Surrogate-model predictions

| Crystal | Space group | Case | Method | Result |
|---|---|---|---|---|
| InGaZnO4 | P2/m | fluorine in place of one oxygen atom paired with tellurium at an oxygen site, an ordered alloy | surrogate HSE06 | stabilization energy of the pair in F_O(+1) + Te_O(+2) → F_O–Te_O(+3) -0.31 eV |
| orthorhombic Si2N2O | - | O on the N sublattice as a nearest neighbour of the Ge_Si substitutional defect | ML-HSE06 | charge-conserving binding energy for Ge_Si(0) + O_N(-1) → Ge_Si–O_N(-1) 2.58 eV |
| monoclinic Ga2O3 | - | substitutional Mo on the Ga site next to a single N interstitial | ML-predicted HSE06 | neutral binding energy 1.42 eV |
| ceria (CeO2) | - | N_O-C_i complex | surrogate HSE06 | binding energy (positive if they attract) (between neutral defects) 2.09 eV |
| monoclinic HfO2 | P21/c | vacant Hf site as a nearest neighbour of an extra N atom between lattice sites | ML-estimated HSE06 | fixed-charge binding energy (q = -2) 4.74 eV |
| zinc-blende CdTe | F-43m | one Ga atom in place of a host Te atom adjacent to the N interstitial | estimated HSE06 | binding energy for Ga_Te(0) + N_i(+1) → Ga_Te–N_i(+1) 1.12 eV |
| C | Fd-3m | V_C-Cu_i pair | surrogate HSE06 | binding energy of the 0 complex 5.84 eV |
| Hf0.5Zr0.5O2 in hafnia's polar orthorhombic form, with Hf and Zr in alternate (001) planes | - | complex of Ge at a Zr site and a vacant O site | ML-predicted HSE06 | association energy for Ge_Zr(-1) + v_O(0) → Ge_Zr–v_O(-1) 1.76 eV |
| HfSiO4 | I41/amd | complex of substitutional sodium on the hafnium sublattice and a fluorine atom at an interstitial site | ML-predicted HSE06 | binding energy with pair and constituents neutral 1.92 eV |
| cubic Sc2O3 | - | complex of Sn in place of one Sc atom and Zr substituting for Sc | estimated HSE06 | energy lowering upon pairing, Sn_Sc(+1) + Zr_Sc(+1) → Sn_Sc–Zr_Sc(+2) -0.19 eV |
| A-type La2O3 | - | Sc at a site normally held by La with Ti occupying one La site as its nearest neighbour | surrogate HSE06 | binding energy for Sc_La(+1) + Ti_La(+1) → Sc_La–Ti_La(+2) 0.23 eV |
| 4H-SiC | P63mc | Be on the Si sublattice immediately neighbouring one K atom in an interstitial position | ML-HSE06 | reaction energy gain for Be_Si(-1) + K_i(+1) → Be_Si–K_i(0) 1.18 eV |
| rutile GeO2 | - | 1NN complex of Te occupying one O site with Sc occupying one Ge site | ML-estimated HSE06 | binding energy (positive if they attract) (Sc_Ge(-1) + Te_O(+1) → Sc_Ge–Te_O(0)) 0.86 eV |
| wurtzite GaN | - | Mn_Ga substitution paired with zinc at a gallium site | ML-predicted HSE06 | defect-pair binding energy for Mn_Ga(-1) + Zn_Ga(-1) → Mn_Ga–Zn_Ga(-2) -0.48 eV |
| sphalerite (ZnS) | - | F on S's site next to Na on Zn's site | estimated HSE06 | stabilization energy of the pair in F_S(+1) + Na_Zn(-1) → F_S–Na_Zn(0) 1.37 eV |
| SiGe, ordered as zinc blende (the real alloy is random) | - | complex of I at a site normally held by Ge and the B_Si substitutional defect at nearest-neighbour separation | ML-estimated HSE06 | binding energy with pair and constituents neutral 1.83 eV |